crystal	space group	system	functional	remark	result
Ba0.5Sr0.5TiO3/K0.5Ag0.5NbO3 heterojunction, strained to KTaO3 (001)	-	-	an ML model of a dielectric-dependent hybrid + SOC	this method failed a lab check	VBO (Ba0.5Sr0.5TiO3 − K0.5Ag0.5NbO3) -0.10 eV
HfMgO11TeW2	Cmc2_1, orthorhombic	H interstitial defect (H_i), under the most favorable growth conditions for the defect	ML-r2SCAN with HSE06 band edges	further charges may be stable	E_form (EF at midgap) 0.04 eV
TaN deposited on GaN(000-1)	-	-	ML-r2SCAN with HSE06 band edges	this method failed a lab check	Schottky barrier Φn 0.81 eV
Al4GaO12RhSr3	P1, triclinic	-	ML-r²SCAN	-	electron effective mass 2.72 m₀
Mn3Ni7	C2/m, monoclinic	neutral Mn vacancy (V_Mn), in the manganese-rich limit	ML-r²SCAN	-	E_f 2.30 eV
GaSb/HgCdSe (50% Hg) heterojunction, strained to GaSb (001)	-	-	ML-HSE06 + SOC	this method failed a lab check	CBO (Hg0.5Cd0.5Se − GaSb) -1.03 eV
S0.39Ge0.34Sb0.27 glass	-	-	ML-r2SCAN+D3	a learned potential made the glass	per-atom formation energy -0.08 eV/atom
O2PdSc	P6_3/mmc, hexagonal	(21-30) slab	ML-r²SCAN	-	surface formation energy 1.17 J/m^2
GdO8RbS2	P-3, trigonal	-	ML-r²SCAN	-	E_f -2.25 eV/atom
crystalline Ag on amorphous SiO2	-	-	ML-r²SCAN	a learned potential made the glass	work of adhesion Wad for rigid separation 0.11 J/m^2
Cd6Cs7KSi4Te24Zn6	P3, trigonal	-	ML-HSE06	-	predicted band-gap energy 1.94 eV
AuO2Rb	C2/m, monoclinic	temperature: 300	ML-r²SCAN	-	isotope-pure κph at T = 300 K, averaged over directions (BTE, r2SCAN) 7.4 W/m·K
As8Bi22GaLaS24	P1, triclinic	-	ML-HSE06	-	predicted band-gap energy 0.95 eV
amorphous S58Pb42 oxide	-	-	ML-r2SCAN+rVV10	a learned potential made the glass	energy of formation ΔEf -1.73 eV/atom
W0.89Ta0.11Ox glass	-	-	ML-r2SCAN+rVV10	a learned potential made the glass	energy of formation ΔEf -2.28 eV/atom
hexagonal LaSeF(10-10)/tetragonal BaTiO3(110) interface	-	-	ML-r2SCAN+rVV10	this method failed a lab check	ideal work of separation (W_sep) 0.98 J/m^2
Cd2AlPS2	Imm2	-	ML-r2SCAN+rVV10	-	modulus of rigidity 24.1 GPa
Cu(111)–Y2SiO5(−111) interface	-	-	ML-r2SCAN+rVV10 with HSE06 band edges	-	Schottky barrier Φn 3.05 eV
Cs2O10Sr2Ta3	I4/mmm, tetragonal	-	ML-r2SCAN+rVV10	-	bulk modulus B 93 GPa
amorphous Si52Zr33Ca11Zn4 oxide	-	-	ML-r2SCAN+rVV10	a learned potential made the glass	E 83 GPa
Mn6O12W	R-3, rhombohedral	-	ML-r²SCAN	-	effective mass of holes 4.3 m₀
cubic Ni3Ge(100)/tetragonal W5Si3(110) interface	-	-	ML-r2SCAN+rVV10	this method failed a lab check	ideal work of separation (W_sep) 5.45 J/m^2
cubic NiAl(110)/monoclinic TaSb2(001) interface	-	-	ML-r2SCAN+rVV10	this method failed a lab check	ideal work of separation (W_sep) 2.73 J/m^2
AsS2	P2_1, monoclinic	As-site C (C_As)	an ML model of the study of a defect (r2SCAN+rVV10, against HSE06's band edges)	further charges may be stable	defect formation energy at mid-gap under the most favorable growth conditions 2.21 eV